A fitted model's guesses for known or invented materials:

Crystal & Space group & Case & Method & Result \\
\hline
Te₂SeO₄F₆ & P2₁2₁2₁ & - & ML-r2SCAN & electronic part of the relative permittivity (εel) 2.85 \\
YRhGa & P2₁3 & - & ML-r2SCAN & enthalpy of formation -0.85 eV/atom \\
BiAuSe2 & C2/m & - & ML-r2SCAN+rVV10 & enthalpy of formation -0.20 eV/atom \\
Fe₈PdGa₇Te₈O₄₈ & C2 & (1 3 1) slab & an ML model of the study of adsorption in HSE06+D4 (starting from r2SCAN's structures) & HSE06-D4 Ead of F 0.66 eV \\